compound & method & remark & predicted Tauc band gap [eV] \\
\hline
amorphous Si0.63Zr0.21Hf0.16O0.598N0.935 & ML-r2SCAN with HSE06's shift & a learned potential made the glass; this method failed a lab check & 3.6 \\
amorphous W49La27Ti19Ge5 oxide & ML-r2SCAN with HSE06's shift & a learned potential made the glass; this method failed a lab check & 4.3 \\
amorphous Sb24Ga15Te61 & ML-r2SCAN with HSE06's shift & a learned potential made the glass; this method failed a lab check & 0.8 \\
amorphous 29.9Lu2O3–48.1SiO2–22.1TiO2 (mol%) & ML-r2SCAN with HSE06's shift & a learned potential made the glass; this method failed a lab check & 4.5 \\
amorphous Al82Fe15Y3 oxynitride with 50% N & ML-r2SCAN with HSE06's shift & a learned potential made the glass; this method failed a lab check & 3.6 \\
amorphous 59HfO2–15.6Al2O3–25.4SiO2 (mol%) & ML-r2SCAN with HSE06's shift & a learned potential made the glass; this method failed a lab check & 5.8 \\
amorphous 80.2PbO–17.4Al2O3–2.4Ga2O3 (mol%) & ML-r2SCAN with HSE06's shift & a learned potential made the glass; this method failed a lab check & 2.9 \\
amorphous As48Si16Te36 & ML-r2SCAN with HSE06's shift & a learned potential made the glass; this method failed a lab check & 0.9 \\